Properties predicted by machine learning for real and hypothetical materials

We ran ML-r2SCAN on the (11-20) surface of Na4In3AsS8 (R-3m) and found that its E_surf is 0.42 J/m^2. When the (11-22) surface of Ca6N5Ni (#193) is calculated with ML-r2SCAN, the E_surf is 0.93 J/m^2. We ran ML-r2SCAN on the (111) surface of Cs3F5Mn (#140) and found that its E_surf is 0.27 J/m^2. When the (100) surface of Bi3Mg2Rb2Se4Te6U (#2) is calculated with ML-r2SCAN+rVV10, the E_surf is 0.30 J/m^2.